Output of a DFT surrogate for possibly hypothetical materials

With ML-r2SCAN meta-GGA, we obtain for the interface between Nb3Cu and SiO2 (remark: a learned potential made the glass; this method failed a lab check) an eWF of 4.00 eV.
Calculations on BaScAlTe4 (space group I-4) with ML-r2SCANh yield a static εr of 11.4.